Machine-learning estimates, not calculations

Crystal  Symmetry  System  Theory  Result
ordered Hf0.5Zr0.5O2  Pc, no. 7  Na-Si pair (NaHf–SiHf), ordered alloy structure  ML-predicted HSE06  association energy (energy cost of separating the pair) for (Na_Hf–Si_Hf)^-1 formed from Na_Hf^-1 + Si_Hf^0 1.39 eV
bixbyite O3Y2  -  N-N pair (NO–NO)  surrogate HSE06  association energy (energy cost of separating the pair) for (N_O–N_O)^+1 formed from N_O^0 + N_O^+1 2.47 eV
β-Ga2O3  -  vacancy-Ga pair (V_O–Ga_i)  ML-estimated HSE06  association energy (energy cost of separating the pair) for Fermi level at the conduction band minimum 1.13 eV
MgO  -  Sc-C pair (Sc_Mg–C_i)  ML-HSE06  association energy (energy cost of separating the pair) for (Sc_Mg–C_i)^+2 formed from Sc_Mg^+1 + C_i^+1 -0.37 eV
InGaZnO4  P2/m  As on In's site next to Ti on Zn's site, an ordered alloy  estimated HSE06  association energy (energy cost of separating the pair) for (As_In–Ti_Zn)^+4 formed from As_In^+2 + Ti_Zn^+2 -0.89 eV
AlAs  -  In-Be pair (In_Al–Be_i)  ML-predicted HSE06  association energy (energy cost of separating the pair) for (In_Al–Be_i)^+2 formed from In_Al^0 + Be_i^+2 0.12 eV
theta-Al2O3  C2/m  Cl on O's site next to Nb on Al's site  ML-HSE06  association energy (energy cost of separating the pair) for neutral pair from neutral constituents 1.54 eV
α-BeO  -  Fe-Sr pair (FeBe–SrBe)  estimated HSE06  association energy (energy cost of separating the pair) for (Fe_Be–Sr_Be)^-2 formed from Fe_Be^-2 + Sr_Be^0 0.6 eV
wurtzite ZnO  P63mc  Be on Zn's site next to S on O's site  surrogate HSE06  association energy (energy cost of separating the pair) for neutral pair from neutral constituents 0.25 eV
TeZn  -  vacancy-Na pair (V_Zn–Na_i)  estimated HSE06  association energy (energy cost of separating the pair) for (V_Zn–Na_i)^-1 formed from V_Zn^-2 + Na_i^+1 1 eV
monoclinic O2Zr  P2_1/c, no. 14  Sb-Sn pair (SbZr–SnZr)  ML-HSE06  association energy (energy cost of separating the pair) for neutral pair from neutral constituents 0.08 eV
cubic In2O3  -  Cu-W pair (CuIn–WIn)  ML-estimated HSE06  association energy (energy cost of separating the pair) for neutral pair from neutral constituents 4.58 eV
wurtzite GaN  P63mc  Cd on Ga's site next to interstitial N  surrogate HSE06  association energy (energy cost of separating the pair) for Fermi level in the middle of the gap 0.84 eV
romarchite (OSn)  -  Sn vacancy adjacent to vanadium in an interstitial position  ML-estimated HSE06  association energy (energy cost of separating the pair) for (V_Sn–vanadium_i)^+1 formed from V_Sn^-2 + vanadium_i^+3 3.24 eV
monoclinic HfO2  -  Br-K pair (Br_O–K_i)  ML-HSE06  association energy (energy cost of separating the pair) for (Br_O–K_i)^0 formed from Br_O^-1 + K_i^+1 0.56 eV
HfSiO4  I41/amd  Nb on Si's site next to P on Hf's site  ML-HSE06  association energy (energy cost of separating the pair) for (Nb_Si–P_Hf)^-2 formed from Nb_Si^-1 + P_Hf^-1 1.62 eV